Q: What does an ML model of a dielectric-dependent hybrid + spin-orbit coupling give for the β-Al0.25Ga1.75O3/β-Al0.75In0.5Ga0.75O3 heterojunction on β-Al0.5Ga1.5O3(−201) (remark: this method failed a lab check)?
A: The hole barrier from the first layer into the second is -0.36 eV.

Task: estimate the ML model of a dielectric-dependent hybrid + spin-orbit coupling result for the Ba0.5Pb0.5SnO3/Ba0.5Ca0.5TiO3 heterojunction on KNbO3(001) (remark: this method failed a lab check).
Answer: hole barrier from the first layer into the second -0.04 eV